Within ML-r2SCAN, Be8Ni4GeW6 (P-3m1) is found to have an estimated band gap of 0.00 eV.
Within ML-r²SCAN+U, SrMg4ZnCu3O9 (Cmc21) is found to have an estimated band gap of 1.50 eV.